entry: Er11Si10 | ML-estimated Debye temperature | 340 kelvins
entry: Ba3BiNiO6 | ML-estimated Debye temperature | 268 kelvins
entry: tetragonal Cd12Si17(B4O29)2 (P-4, tetragonal) | ML-estimated energy gap | 5.87 electronvolts
entry: SrNi5Sb3 | ML-estimated Debye temperature | 286 kelvins
entry: BaMo0.01W0.99F7 | ML-estimated energy gap | 4.40 electronvolts
entry: Ca2BeP2(H2O5)2 | ML-estimated volume per atom | 9.58 Å³
entry: hexagonal BN0.6As0.4 (P6_3/mmc, hexagonal) | ML-estimated energy gap | 3.31 electronvolts
entry: Co0.98Pd0.02Te1.88 | ML-estimated melting point | 1136 K